# Approximate values from a learned model for materials that may not exist

ML-DFT-r2SCAN run on ZnSiMo4Pt7 (P1) finished: maximum plasma frequency = 3.14 eV
ML-DFT-r2SCAN run on AgIn6Ga (R-3) finished: maximum plasma frequency = 7.54 eV
ML-DFT-r2SCAN run on Pt12TiIn3 (P4/mmm) finished: maximum plasma frequency = 3.79 eV
ML-DFT-r2SCAN run on MgS6Bi (P4/mmm) finished: maximum plasma frequency = 3.55 eV
ML-DFT-r2SCAN run on Cr3Co3Pt21Rh (P4/mmm) finished: maximum plasma frequency = 4.69 eV
ML-DFT-r2SCAN run on Zr6RuZn (I4/mmm) finished: maximum plasma frequency = 3.35 eV
ML-DFT-r2SCAN run on Y3Pt3Pd2Al (P-62m) finished: maximum plasma frequency = 4.41 eV
ML-DFT-r2SCAN run on BaAg3 (R-3m) finished: maximum plasma frequency = 4.87 eV
ML-DFT-r2SCAN run on SrRh2InSn (P4/nmm) finished: maximum plasma frequency = 4.08 eV
ML-DFT-r2SCAN run on HfZr2Fe11Ag4Sn6 (P42/mmc) finished: maximum plasma frequency = 2.88 eV
ML-r2SCAN+rVV10 run on Ba8Ir3F (R-3m) finished: maximum plasma frequency = 2.27 eV
ML-DFT-r2SCAN run on Sc4Cu3Ir (I4/mmm) finished: maximum plasma frequency = 4.70 eV
ML-DFT-r2SCAN run on Ti2PbC MAX phase finished: maximum plasma frequency = 5.33 eV
ML-DFT-r2SCAN run on Y3Al3SiGeAu (Pm) finished: maximum plasma frequency = 3.63 eV
ML-DFT-r2SCAN run on La2Pt4GeAl3 (P-4m2) finished: maximum plasma frequency = 4.94 eV
ML-DFT-r2SCAN run on W2MnFe3 (P63/mmc) finished: maximum plasma frequency = 2.64 eV